Learned estimates of DFT results for known or invented materials (not simulated directly):

Cs7RbFe4I16 (Pmn21, orthorhombic) / ML-r2SCAN+U+rVV10 / average electron effective mass: 21.4 m0
Rb4Co4S7O (P-3m1) / ML-r²SCAN / average electron effective mass: 1.60 m0
RbK2UBr6 (R3, rhombohedral) / ML-r2SCAN+U+rVV10 / average electron effective mass: 5.3 m0
Ba2Zn(BO3)2 (C2/m) / ML-r²SCAN / average electron effective mass: 0.54 m0
C16H9LaO6 (P-1, triclinic) / ML-r2SCAN+rVV10 / average electron effective mass: 7.8 m0
GdHCl2 (P63/mmc) / ML-r2SCAN+rVV10 / average electron effective mass: 16.3 m0
C6H8Cl4N4Pt (C2/c, monoclinic) / ML-r2SCAN+rVV10 / average electron effective mass: 3.4 m0
Sc2Si2MoO10 (Pm, monoclinic) / ML-r²SCAN / average electron effective mass: 5.4 m0
Cs3CuCl5 (Ibam, orthorhombic) / ML-r2SCAN+rVV10 / average electron effective mass: 19.8 m0
CsRbCr2Cu4F16 (P-1, triclinic) / ML-r²SCAN / average electron effective mass: 10.6 m0
Rb3Ca10Co4O26 (Pc, monoclinic) / ML-r2SCAN+U / average electron effective mass: 21.7 m0
NdAlZn2As2O2 (P1, triclinic) / ML-r²SCAN / average electron effective mass: 0.31 m0
Hf2CN2Cl4F2 (R-3m, rhombohedral) / ML-r²SCAN / average electron effective mass: 3.0 m0
GdMo2SbO9 (C2/c) / ML-r²SCAN / average electron effective mass: 3.0 m0
CsKGeO3 (Cmcm, orthorhombic) / ML-r²SCAN / average electron effective mass: 0.43 m0
C16H10CoN12 (C2/m) / ML-r2SCAN+rVV10 / average electron effective mass: 15.4 m0
Sr2TiBeGeO7 (P-421m, tetragonal) / ML-r²SCAN / average electron effective mass: 2.34 m0
CaCdGeO4 (Cmcm, orthorhombic) / ML-r²SCAN / average electron effective mass: 0.34 m0
Ge16H17ClN2O3 (P-1, triclinic) / ML-r2SCAN+rVV10 / average electron effective mass: 1.29 m0
SrMnF5 (P212121, orthorhombic) / ML-r2SCAN+U / average electron effective mass: 16.3 m0
EuFeBr4 (R3m, rhombohedral) / ML-r2SCAN+rVV10 / average electron effective mass: 4.3 m0
Sr2ScSbO6 (R-3) / ML-r²SCAN / average electron effective mass: 0.55 m0
Mo4CoTiO6 (C2, monoclinic) / ML-r2SCAN+U / average electron effective mass: 4.0 m0
Sn12H24Br2CoN24O6 (P-1, triclinic) / ML-r2SCAN+rVV10 / average electron effective mass: 0.64 m0
Na2Mn3O7 (P-1) / ML-r2SCAN+U / average electron effective mass: 3.9 m0
Ir4C2O9 (P-3c1, trigonal) / ML-r2SCAN+U / average electron effective mass: 1.89 m0
NiSO4 (P-1, triclinic) / ML-r²SCAN / average electron effective mass: 21.5 m0
Ba4H4ICl3 (P4mm, tetragonal) / ML-r2SCAN+rVV10 / average electron effective mass: 0.60 m0
Ba7H12Cl2 (P-3c1, trigonal) / ML-r²SCAN / average electron effective mass: 1.27 m0
Rb6Th6HCl18 (Pm, monoclinic) / ML-r²SCAN / average electron effective mass: 5.0 m0
CsMnInCl4 (P21/m, monoclinic) / ML-r2SCAN+U+rVV10 / average electron effective mass: 1.16 m0
MnGaMoO6 (P-1, triclinic) / ML-r2SCAN+U / average electron effective mass: 3.2 m0